ML estimates for materials that may not exist (not first-principles results):

With ML-r2SCAN+rVV10, we obtain for SnZnSbAs in I212121, No. 24 (remark: without LO-TO splitting) an ω_max(Γ) of 223 cm-1.

With ML-r2SCAN and r2SCAN+rVV10, we obtain for HgGa2S2 in R3m a static dielectric constant κ of 10.4.

With ML-r2SCAN+rVV10 with HSE06 band edges, we obtain for the ZrSiTe/h-BN monolayer junction (remark: this method failed a lab check) an electron Schottky barrier of 3.74 eV.

With ML-DFT-HSE06, we obtain for FrAgS in Cmcm a predicted E_gap of 2.83 eV.

Calculations on CoMoGe in Pnma, No. 62 with ML-DFT-r2SCAN yield a shear modulus G of 94 GPa.

Calculations on Ni2ScYSb2 in Pm, No. 6 with ML-HSE06 with spin-orbit coupling where it matters, over all directions yield an effective mass of electrons of 0.63 mₑ.

Calculations on Ni2Co2LiCs2SO10 in P2/c, No. 13 with ML-r2SCAN+U yield an effective mass of electrons of 13.4 mₑ.

Calculations on the MgAl2O4(001) (spinel type)–Cu(001) interface with ML-r2SCAN+rVV10 with HSE06 band edges yield an electron Schottky barrier of 3.08 eV.